# Approximate values from a learned model for known or invented materials (not simulated directly)

With ML-HSE06, we obtain for the (010) surface of Y3MoN5 (P21/c) (from the bulk band edges) an ionization energy of 4.3 eV.

Calculations on the BeTiN2(11-20) surface (P3m1, trigonal) (from the bulk band edges) with ML-HSE06 yield an ionization energy of 5.3 eV.

Calculations on the YbMg8V3O12(0001) surface (P-3m1, trigonal) (from the bulk band edges) with ML-HSE06 yield an ionization energy of 3.8 eV.

Calculations on the MoS7F48(321) surface (Im-3m, cubic) (from the bulk band edges) with ML-HSE06 yield an ionization energy of 11.1 eV.

With ML-r²SCAN, we obtain for the Zn4Sb2Te3(120) surface (P21212, orthorhombic) (from the bulk band edges) an ionization energy of 5.0 eV.

Calculations on the (001) surface of Ba3Sc2O5S (P4/mmm) (from the bulk band edges) with ML-HSE06 yield an ionization energy of 5.6 eV.

With ML-HSE06, we obtain for the Ca2Pt3O8(0001) surface (R-3m, rhombohedral) (from the bulk band edges) an ionization energy of 3.9 eV.

Calculations on the Sc2(TeO4)3(0001) surface (R-3c, rhombohedral) (from the bulk band edges) with ML-HSE06 yield an ionization energy of 8.9 eV.

With ML-r²SCAN, we obtain for the InTiPSe5(101) surface (C2/m, monoclinic) (from the bulk band edges) an ionization energy of 5.3 eV.

With ML-r²SCAN, we obtain for the (100) surface of TaVO5 (Pnma) (from the bulk band edges) an ionization energy of 8.8 eV.

Calculations on the (201) surface of Ca3AlSb3 (Cmce) (from the bulk band edges) with ML-r2SCAN+rVV10 yield an ionization energy of 3.9 eV.

Calculations on the (010) surface of Y3IrO7 (P21/m) (from the bulk band edges) with ML-r²SCAN yield an ionization energy of 4.6 eV.

Calculations on the FrCuNpTe3(310) surface (Cmcm, orthorhombic) (from the bulk band edges) with ML-r2SCAN+rVV10 yield an ionization energy of 4.5 eV.

Calculations on the (100) surface of Dy2Bi4CS6O8 (P-1) (from the bulk band edges) with ML-HSE06 (remark: 4f levels left out) yield an ionization energy of 5.8 eV.

Calculations on the (1-10) surface of Cs2W2O7 (P-1) (from the bulk band edges) with ML-r2SCAN+U yield an ionization energy of 6.5 eV.

With ML-r²SCAN, we obtain for the Na2BeSnS4(100) surface (I-4, tetragonal) (from the bulk band edges) an ionization energy of 6.8 eV.

Calculations on the (001) surface of La2ScAlO6 (I4/m) (from the bulk band edges) with ML-HSE06 yield an ionization energy of 5.7 eV.

With ML-HSE06, we obtain for the FeGa2(NO4)3(10-1) surface (C2, monoclinic) (from the bulk band edges) an ionization energy of 9.2 eV.

With ML-HSE06, we obtain for the Fe2WO6(001) surface (P42/mnm, tetragonal) (from the bulk band edges) an ionization energy of 6.4 eV.

Calculations on the ZrO2(001) surface (P4/n, tetragonal) (from the bulk band edges) with ML-HSE06 yield an ionization energy of 8.9 eV.

With ML-r²SCAN, we obtain for the C14H28N2O4(112) surface (P-4, tetragonal) (from the bulk band edges) an ionization energy of 6.0 eV.

With ML-r²SCAN, we obtain for the HfV4O12(001) surface (C2, monoclinic) (from the bulk band edges) an ionization energy of 9.1 eV.

Calculations on the FeNbO4(010) surface (C2/c, monoclinic) (from the bulk band edges) with ML-r²SCAN yield an ionization energy of 7.4 eV.

With ML-HSE06, we obtain for the (010) surface of LiAs3O8 (C2/c) (from the bulk band edges) an ionization energy of 10.1 eV.